Estimated by a model fitted to DFT

{"compound": "orthorhombic Ni3B (001) on orthorhombic Cu2CdGeS4 (010)", "method": "ML-predicted r2SCAN+rVV10", "remark": "this method failed a lab check: work of separation", "work of separation [J/m²]": 1.73}
{"compound": "hexagonal ThIr5 (0001) on tetragonal Ta2Si (112)", "method": "ML-predicted r2SCAN+rVV10", "work of separation [J/m²]": 6.63}
{"compound": "Y(0001) on MoN(10−11) (δ-MoN structure)", "method": "ML-predicted r2SCAN+rVV10", "remark": "this method has passed no lab check, and failed one on pairs that react", "work of separation [J/m²]": 3.55}
{"compound": "Nb (110) on top of Al-ended Ta2AlC (0001)", "method": "ML-predicted r2SCAN+rVV10", "remark": "this method has passed no lab check, and failed one on pairs that react", "work of separation [J/m²]": 4.1}
{"compound": "P63/mcm Hf5Si3(0001) on R-3m YOF(0001)", "method": "ML-predicted r2SCAN+rVV10", "remark": "this method failed a lab check: work of separation", "work of separation [J/m²]": 0.97}
{"compound": "monoclinic Sc2Si2O7 (110) on GaSe (0001) (P63/mmc)", "method": "ML-predicted r2SCAN+rVV10", "work of separation [J/m²]": 0.31}
{"compound": "cubic PdCu3 (100) on tetragonal SrMoO4 (001)", "method": "ML-predicted r2SCAN+rVV10", "remark": "this method failed a lab check: work of separation", "work of separation [J/m²]": 0.9}
{"compound": "orthorhombic Nb2B3 (010) on cubic Li2Te (110)", "method": "ML-predicted r2SCAN+rVV10", "remark": "this method failed a lab check: work of separation", "work of separation [J/m²]": 1.15}
{"compound": "Ce (111) on top of Sr-ended SrVO3 (001)", "method": "ML-predicted r2SCAN+rVV10", "remark": "this method has passed no lab check, and failed one on pairs that react", "work of separation [J/m²]": 1.53}
{"compound": "Pm-3m LaPb3(100) on P-421m AgYTe2(001)", "method": "ML-predicted r2SCAN+rVV10", "remark": "this method failed a lab check: work of separation", "work of separation [J/m²]": 0.88}
{"compound": "monoclinic Ni5Ge3 (110) on orthorhombic NiSi (011)", "method": "ML-predicted r2SCAN+rVV10", "work of separation [J/m²]": 3.33}
{"compound": "hexagonal MoN (10-10) on cubic TbAs (100)", "method": "ML-predicted r2SCAN+rVV10", "work of separation [J/m²]": 2.17}
{"compound": "Ce(001) on IrSi(011) (MnP structure)", "method": "ML-predicted r2SCAN+rVV10", "remark": "this method has passed no lab check, and failed one on pairs that react", "work of separation [J/m²]": 3.73}
{"compound": "cubic Na2Te (110) on monoclinic ZrS3 (001)", "method": "ML-predicted r2SCAN+rVV10", "work of separation [J/m²]": 0.28}
{"compound": "cubic PbF2 (110) on cubic Rb2SnCl6 (110)", "method": "ML-predicted r2SCAN+rVV10", "work of separation [J/m²]": 0.2}
{"compound": "cubic Pb (111) on rhombohedral B6As (01-12)", "method": "ML-predicted r2SCAN+rVV10", "remark": "this method failed a lab check: work of separation", "work of separation [J/m²]": 1.51}
{"compound": "cubic InAs (110) on cubic SiGe (110)", "method": "ML-predicted r2SCAN+rVV10", "work of separation [J/m²]": 1.43}
{"compound": "trigonal SiO2 (01-11) on cubic SrCl2 (110)", "method": "ML-predicted r2SCAN+rVV10", "work of separation [J/m²]": 1.08}
{"compound": "cubic Nb3Au (110) on orthorhombic TaB (001)", "method": "ML-predicted r2SCAN+rVV10", "work of separation [J/m²]": 5.05}
{"compound": "cubic K2SnCl6 (100) on tetragonal Ba3SiO5 (001)", "method": "ML-predicted r2SCAN+rVV10", "work of separation [J/m²]": 0.66}
{"compound": "Pb (001) on top of MoB2 (01−12)", "method": "ML-predicted r2SCAN+rVV10", "remark": "this method has passed no lab check, and failed one on pairs that react", "work of separation [J/m²]": 1.9}
{"compound": "P63/mmc Zr(0001) on Pm-3m SrTl(111)", "method": "ML-predicted r2SCAN+rVV10", "work of separation [J/m²]": 2.17}
{"compound": "tetragonal FePd (001) on tetragonal YSi2 (001)", "method": "ML-predicted r2SCAN+rVV10", "work of separation [J/m²]": 4.56}
{"compound": "hexagonal Ti2GaN (0001) on tetragonal Cs2HgO2 (001)", "method": "ML-predicted r2SCAN+rVV10", "remark": "this method failed a lab check: work of separation", "work of separation [J/m²]": 0.47}